Machine-learning estimates, not calculations

Crystal & Functional & Remark & Work of separation [J/m²] \\
\hline
YSe(100)/PtAs$_2$(100) & surrogate r2SCAN+rVV10 & this method failed a lab check: work of separation & 2.1 \\
R3m NiS(11-20) on Im-3m K(100) & surrogate r2SCAN+rVV10 & - & 1.7 \\
AlB$_2$(10-12)/OsAs$_2$(101) & surrogate r2SCAN+rVV10 & this method failed a lab check: work of separation & 2.5 \\
cubic ZnS(110)/Na$_2$PtO$_2$(010) & surrogate r2SCAN+rVV10 & - & 0.6 \\
Co(0001) deposited on HfSi$_2$(101) & surrogate r2SCAN+rVV10 & this method has passed no lab check, and failed one on pairs that react & 3.8 \\
SrMg(100)/IrGe(001) & surrogate r2SCAN+rVV10 & - & 2.9 \\
YSi(001)/cubic NbN(100) & surrogate r2SCAN+rVV10 & - & 1.6 \\
hexagonal YSi$_2$(10-11)/Au(111) & surrogate r2SCAN+rVV10 & - & 2.1 \\